crystal & symmetry & case & method & formation energy [eV] \\
\hline
orthorhombic strontium orthosilicate & #70 & neutral vacancy on the O sublattice (V_{O}), in the oxygen-rich limit & ML-r2SCAN & 6.17 \\
hexagonal tantalum phosphide & #189 & neutral vacancy on the P sublattice (V_{P}), in the phosphorus-rich limit & ML-r2SCAN & 4.11 \\
monoclinic Na₂ZrSe₂S & #12 & neutral vacancy on the S sublattice (V_{S}), in the sulfur-rich limit & ML-r2SCAN+rVV10 & 4.59 \\
BaAg2SiS4 & I-42m & neutral S vacancy, S-rich & ML-r2SCAN & 2.58 \\